Formula, Method, Remark, Total dielectric constant (electronic + ionic)
"amorphous germanium-tellurium-sulfur (13 at.% Ge, 17 at.% Te and 70 at.% S)", ML-r2SCAN meta-GGA, a learned potential made the glass, 8.6
"a-BCN:H (23 at.% B, 42 at.% C, 11 at.% N and 24 at.% H, ρ = 2.899 g/cm³)", ML-r2SCAN meta-GGA, a learned potential made the glass, 9.2